Machine-learning estimates for known or invented materials (not simulated directly)

- SrPd4O8 (space group R-3m), (01-11)-oriented surface: ML-r²SCAN+rVV10 E_surf 0.92 J/m2
- BaAl2Si2Pt4 (space group P4/mmm), (104)-oriented surface: ML-DFT-r2SCAN E_surf 0.97 J/m2
- YNi2P2 (space group I4/mmm), (101)-oriented surface: ML-DFT-r2SCAN E_surf 1.45 J/m2
- Rb4Na8TeBr4O7 (space group P3m1), (11-20)-oriented surface: ML-DFT-r2SCAN E_surf 0.38 J/m2
- Ti2MnSi (space group F-43m), (100) surface: ML-DFT-r2SCAN E_surf 1.78 J/m2
- PdCu2 (space group P-4m2), (001)-oriented surface: ML-DFT-r2SCAN E_surf 1.72 J/m2
- K2Mg2O3 (space group P21/c), (010)-oriented surface: ML-DFT-r2SCAN E_surf 0.82 J/m2
- Ti3Ir5Au10 (space group P-1), (1-11)-oriented surface: ML-DFT-r2SCAN E_surf 1.40 J/m2
- Al2SbAs (space group P-4m2), (100) surface: ML-DFT-r2SCAN E_surf 0.70 J/m2
- CsCaWReO8 (space group P2/c), (010)-oriented surface: ML-r²SCAN+U+rVV10 E_surf 0.30 J/m2
- Zr2Ni2Zn (space group P4/mbm), (100)-oriented surface: ML-DFT-r2SCAN E_surf 2.00 J/m2
- SrPd2Bi2 (space group P4/nmm), (103)-oriented surface: ML-DFT-r2SCAN E_surf 0.62 J/m2
- Sr2NiSc2HfO8 (space group P21/c), (001) surface: ML-DFT-r2SCAN E_surf 1.24 J/m2
- TlCu2Au3 (space group P6/mmm), (11-20)-oriented surface: ML-r²SCAN+rVV10 E_surf 1.11 J/m2
- Sr9La3Co7Pd3 (space group P-4m2), (112)-oriented surface: ML-DFT-r2SCAN E_surf 0.58 J/m2
- RuW7S16 (space group Amm2), (010)-oriented surface: ML-DFT-r2SCAN E_surf 0.47 J/m2
- Y2Bi2Pb15O13 (space group P42), (100) surface: ML-r²SCAN+rVV10 E_surf 0.46 J/m2
- Li10YV4Cu3S16O2 (space group P-1), (010)-oriented surface: ML-DFT-r2SCAN E_surf 0.29 J/m2
- Ti2Mo2Au (space group I4/mmm), (103)-oriented surface: ML-DFT-r2SCAN E_surf 2.34 J/m2
- HgFe2O(BO3)2 (space group R32), (01-12)-oriented surface: ML-r²SCAN+U E_surf 0.60 J/m2
- VMoSi4 (space group P-3m1), (02-21) surface: ML-DFT-r2SCAN E_surf 2.18 J/m2
- Ca3Ir2C (space group C2/c), (111)-oriented surface: ML-DFT-r2SCAN E_surf 0.94 J/m2
- Y2Zr2AuSr (space group P4/mmm), (103) surface: ML-DFT-r2SCAN E_surf 1.02 J/m2
- LiPb4Se5 (space group Immm), (011)-oriented surface: ML-r²SCAN+rVV10 E_surf 0.38 J/m2